- MgCu2/β-Ga2O3(010) interface: ML-r2SCAN with HSE06 band edges (remark: this method failed a lab check) Schottky barrier height for holes 3.8 eV
- Ta5Si3/AlN(000-1) interface: ML-r2SCAN with HSE06 band edges (remark: this method failed a lab check) Schottky barrier height for holes 3.3 eV
- Ni3B/GaN(000-1) interface: ML-r2SCAN with HSE06 band edges (remark: this method failed a lab check) Schottky barrier height for holes 2.3 eV
- ScNi2 on CdTe(001): ML-r2SCAN with HSE06 band edges (remark: this method failed a lab check) Schottky barrier height for holes 1.0 eV
- Ta5Si3/H-terminated diamond(110) interface: ML-r2SCAN with HSE06 band edges (remark: this method failed a lab check) Schottky barrier height for holes 0.4 eV
- ZrPt3/InAlP2(001) interface: ML-r2SCAN with HSE06 band edges (remark: this method failed a lab check) Schottky barrier height for holes 1.1 eV
- HfRu on AlGaSb2(001): ML-r2SCAN with HSE06 band edges (remark: this method failed a lab check) Schottky barrier height for holes 0.4 eV
- ScGa2/GaN(10-10) interface: ML-r2SCAN with HSE06 band edges (remark: this method failed a lab check) Schottky barrier height for holes 2.4 eV